At the ML-r²SCAN level, Zr3OCl in Cm, monoclinic shows a ΘD from the first moment of the phonon DOS of 426 K.

According to ML-r²SCAN, HfMnIrAl intermetallic in F-43m, cubic has a ΘD from the first moment of the phonon DOS of 324 K.

According to ML-r²SCAN, CaCrCu3Au3 in Pm-3m has a ΘD from the first moment of the phonon DOS of 238 K.

According to ML-r²SCAN, Na5La4Si4O16F in I-4, tetragonal has a ΘD from the first moment of the phonon DOS of 708 K.

According to ML-r2SCAN+rVV10, Sr3O2S in P-3m1, trigonal has a ΘD from the first moment of the phonon DOS of 391 K.

At the ML-r2SCAN+U level, Sc4Ti2CuSn2O13 in P-1 shows a ΘD from the first moment of the phonon DOS of 662 K.

According to ML-r²SCAN, Zr3AlC2 in P63/mmc has a ΘD from the first moment of the phonon DOS of 599 K.

At the ML-r2SCAN+rVV10 level, Ba2GeZrO5 in Cmc21, orthorhombic shows a ΘD from the first moment of the phonon DOS of 523 K.

According to ML-r2SCAN+rVV10, Cs4ZnTe5 (cesium zinc telluride) in C2/c, monoclinic has a ΘD from the first moment of the phonon DOS of 146 K.

At the ML-r²SCAN level, Ga3GeF7 in Imma shows a ΘD from the first moment of the phonon DOS of 405 K.

At the ML-r2SCAN+rVV10 level, SrMg5Bi4 intermetallic in P-3m1, trigonal shows a ΘD from the first moment of the phonon DOS of 254 K.

According to ML-r2SCAN+rVV10, CsMgBr3 (cesium magnesium bromide) in P63/mmc, hexagonal has a ΘD from the first moment of the phonon DOS of 220 K.

At the ML-r²SCAN level, AgFe2S3 (silver iron sulfide) in Cmce, orthorhombic shows a ΘD from the first moment of the phonon DOS of 390 K.

At the ML-r²SCAN level, KNa7Al8Si8O32 in P1, triclinic shows a ΘD from the first moment of the phonon DOS of 905 K.

According to ML-r²SCAN, SrCdPH in P63mc, hexagonal has a ΘD from the first moment of the phonon DOS of 630 K.

According to ML-r²SCAN, V7Ge (vanadium germanide) in I4/mmm, tetragonal has a ΘD from the first moment of the phonon DOS of 397 K.